Neural-network predictions for possibly hypothetical materials (not calculations):

Calculations on a tungsten vacancy (VW) in La2W2O9 (space group Pbcn) (growth conditions giving the lowest defect formation energy) with ML-r2SCAN with HSE06 band edges (remark: further charges may be stable) yield a formation energy at the VBM for charge state +2 of 3.31 eV.
With ML-r2SCAN+rVV10 with HSE06 band edges, we obtain for gallium-site iron (FeGa) in Ga4GeSb2Te (space group I-42m) (growth conditions giving the lowest defect formation energy) (remark: further charges may be stable) a formation energy at the VBM for charge state +2 of 2.64 eV.